Surrogate-model predictions for known or invented materials:

Compound & Space group & Method & Result \\
\hline
Au₂In₃La₈Yb₄ & Cccm & ML-r2SCAN & bulk resistivity × electron mean free path 41.5 ×10⁻¹⁶ Ω m² \\
Sc4GeBiTe2 & P2/m & ML-r2SCAN+rVV10 & C12 37 GPa \\